Machine-learning estimates, not calculations

- Fm$\bar{3}$m LiBr(100) on a R$\bar{3}$m Sr$_3$P$_2$O$_8$(01$\bar{1}$2) substrate: estimated r2SCAN+rVV10 work of separation (WoS) 0.55 J m⁻²
- P6$_3$mc CdS(11$\bar{2}$0) on a Fd$\bar{3}$m Y$_2$Ti$_2$O$_7$(110) substrate: estimated r2SCAN+rVV10 work of separation (WoS) 0.42 J m⁻²
- film of Cr(110) on RuB$_2$(210) (ruthenium diboride structure): estimated r2SCAN+rVV10 (remark: this method has passed no lab check, and failed one on pairs that react) interfacial cleavage energy 3.95 J m⁻²
- P4/mbm YB$_4$(001) on a P2$_1$/c TaON(100) substrate: estimated r2SCAN+rVV10 (remark: this method failed a lab check: work of separation) work of separation (WoS) 2.5 J m⁻²